| Formula | Space group | System | Method | Result |
|---|---|---|---|---|
| TiPd₂Fe₃ | P4/mmm, tetragonal | (103) slab | an ML model of the study of adsorption in HSE06+D4 (starting from r2SCAN's structures) | adsorption energy of Cl by HSE06+D4 -2.28 eV |
| Sr₂Ge₅N₈ | Pmn2₁, orthorhombic | (100) slab | an ML model of the study of adsorption in HSE06 (starting from r2SCAN+rVV10's structures) | adsorption energy of O by HSE06 1.03 eV |
| Ca₂NiIn₈ | P4/mmm, tetragonal | (112) slab | an ML model of the study of adsorption in HSE06 (starting from r2SCAN's structures) | adsorption energy of OH by HSE06 -0.79 eV |
| Sc₂PdGe₆ | Cmce, orthorhombic | (211) slab | ML-DFT-r2SCAN | adsorption energy of OH by r2SCAN -1.47 eV |
| Sc3Ni2Al3 | P-62m | (21-30) surface | an ML model of the study of adsorption in HSE06+D4 (starting from r2SCAN's structures) | adsorption energy of O by HSE06+D4 -2.95 eV |
| V3C2As | P63/mmc | (21-30) surface | ML-DFT-r2SCAN | adsorption energy of H by r2SCAN -0.41 eV |
| Mg₄ZrTa₃N₈ | R3̄m, rhombohedral | (011̄8) slab | ML-RPBE | adsorption energy of Cl by RPBE -1.98 eV |
| ZrAl | P4/nmm | (001) surface | ML-RPBE | adsorption energy of O by RPBE -1.66 eV |
| B₂C | I4/m, tetragonal | (310) slab | ML-DFT-r2SCAN | adsorption energy of H by r2SCAN -0.74 eV |
| ThNiH₃ | Cmcm, orthorhombic | (021) slab | an ML model of the study of adsorption in HSE06 (starting from r2SCAN's structures) | adsorption energy of H by HSE06 -0.55 eV |
| Zr₃GeP | Cmcm, orthorhombic | (010) slab | an ML model of the study of adsorption in HSE06 (starting from r2SCAN's structures) | adsorption energy of H by HSE06 -1.14 eV |
| Sn₅Se₆Te₂ | Immm, orthorhombic | (011) slab | ML-RPBE | adsorption energy of H by RPBE 0.23 eV |